Machine-learning estimates, not calculations

{"compound": "YGe3(001) on an YSe(100) substrate", "method": "ML-r2SCAN+rVV10", "work of separation per unit area [J m-2]": 1.6}
{"compound": "Fm-3m LuS(100) on I-42d ZnSnP2(100)", "method": "ML-r2SCAN+rVV10", "remark": "this method failed a lab check: work of separation", "work of separation per unit area [J m-2]": 1}
{"compound": "Na(110) deposited on baddeleyite-type HfO2(−111)", "method": "ML-r2SCAN+rVV10", "remark": "this method failed a lab check: a work of adhesion's change between two substrates", "interface separation energy [J m-2]": 0.6}
{"compound": "InBi(001) on a ThN(100) substrate", "method": "ML-r2SCAN+rVV10", "work of separation per unit area [J m-2]": 1.2}
{"compound": "Fm-3m LuS(100) on P4/mbm Mo3B2(100)", "method": "ML-r2SCAN+rVV10", "work of separation per unit area [J m-2]": 2.4}
{"compound": "Pd2Ge(11-21) on a hexagonal MoS2(0001) substrate", "method": "ML-r2SCAN+rVV10", "remark": "this method failed a lab check: work of separation", "work of separation per unit area [J m-2]": 0.6}
{"compound": "KAlF4(001) on a Bi2Se3(0001) substrate", "method": "ML-r2SCAN+rVV10", "work of separation per unit area [J m-2]": 0.1}
{"compound": "Mg(0001) deposited on SnO2-terminated BaSnO3(001)", "method": "ML-r2SCAN+rVV10", "remark": "this method failed a lab check: a work of adhesion's change between two substrates", "interface separation energy [J m-2]": 2}
{"compound": "NbAs(001) on a SrO(100) substrate", "method": "ML-r2SCAN+rVV10", "remark": "this method failed a lab check: work of separation", "work of separation per unit area [J m-2]": 1.3}
{"compound": "Imma Ca3GeO(110) on Fm-3m CeO2(111)", "method": "ML-r2SCAN+rVV10", "work of separation per unit area [J m-2]": 1.8}
{"compound": "IrSi(011) on a fcc Co(111) substrate", "method": "ML-r2SCAN+rVV10", "work of separation per unit area [J m-2]": 3.6}
{"compound": "NbGa3(101) on an Au(110) substrate", "method": "ML-r2SCAN+rVV10", "work of separation per unit area [J m-2]": 2.7}
{"compound": "V3B2(100) on an YCuO2(11-22) substrate", "method": "ML-r2SCAN+rVV10", "remark": "this method failed a lab check: work of separation", "work of separation per unit area [J m-2]": 2.6}
{"compound": "YZn(111) on a TbZn(111) substrate", "method": "ML-r2SCAN+rVV10", "work of separation per unit area [J m-2]": 3}
{"compound": "P63/mcm Zr5Al3C(10-10) on P4/nmm BiOI(001)", "method": "ML-r2SCAN+rVV10", "remark": "this method failed a lab check: work of separation", "work of separation per unit area [J m-2]": 0.6}
{"compound": "YbPd(110) on a Mo2C(111) substrate", "method": "ML-r2SCAN+rVV10", "work of separation per unit area [J m-2]": 2.7}
{"compound": "P63/mmc Mo2GaC(0001) on Fm-3m ZrB12(100)", "method": "ML-r2SCAN+rVV10", "work of separation per unit area [J m-2]": 4.9}
{"compound": "I4/mmm Pt2Si(101) on R-3m RbErO2(0001)", "method": "ML-r2SCAN+rVV10", "remark": "this method failed a lab check: work of separation", "work of separation per unit area [J m-2]": 0.5}
{"compound": "Sr3SnO(100) on a TaAs(001) substrate", "method": "ML-r2SCAN+rVV10", "work of separation per unit area [J m-2]": 2}
{"compound": "NdSe2(100) on a GaAs(110) substrate", "method": "ML-r2SCAN+rVV10", "work of separation per unit area [J m-2]": 0.5}
{"compound": "MoB(001) on a LiBr(110) substrate", "method": "ML-r2SCAN+rVV10", "remark": "this method failed a lab check: work of separation", "work of separation per unit area [J m-2]": 0.5}
{"compound": "δ-NbN(100) on a MnPt(101) substrate", "method": "ML-r2SCAN+rVV10", "work of separation per unit area [J m-2]": 2.2}
{"compound": "Ir2P(100) on an YbHg(110) substrate", "method": "ML-r2SCAN+rVV10", "work of separation per unit area [J m-2]": 3.6}
{"compound": "TaO2(110) on a Ti3InN(100) substrate", "method": "ML-r2SCAN+rVV10", "work of separation per unit area [J m-2]": 2.7}
{"compound": "P-3m1 Ta2C(0001) on R-3m Pt2Te3(0001)", "method": "ML-r2SCAN+rVV10", "work of separation per unit area [J m-2]": 2.2}
{"compound": "Pm-3m PrMg(100) on P4/mmm MnPd(101)", "method": "ML-r2SCAN+rVV10", "work of separation per unit area [J m-2]": 2.8}
{"compound": "MgMoO4(110) on a KInTe2(110) substrate", "method": "ML-r2SCAN+rVV10", "work of separation per unit area [J m-2]": 0.4}
{"compound": "SiC(110) [F-43m] on an Ag3PO4(110) substrate", "method": "ML-r2SCAN+rVV10", "work of separation per unit area [J m-2]": 2.7}
{"compound": "Ta3S2(010) on a Xe(111) substrate", "method": "ML-r2SCAN+rVV10", "remark": "this method failed a lab check: work of separation", "work of separation per unit area [J m-2]": 0.2}
{"compound": "TbMg(111) on a HfS2(0001) substrate", "method": "ML-r2SCAN+rVV10", "remark": "this method failed a lab check: work of separation", "work of separation per unit area [J m-2]": 1.9}
{"compound": "VTc(110) on a monoclinic ZrO2(11-1) substrate", "method": "ML-r2SCAN+rVV10", "remark": "this method failed a lab check: work of separation", "work of separation per unit area [J m-2]": 2.2}
{"compound": "Sn(100) on an YbIn(100) substrate", "method": "ML-r2SCAN+rVV10", "work of separation per unit area [J m-2]": 1.8}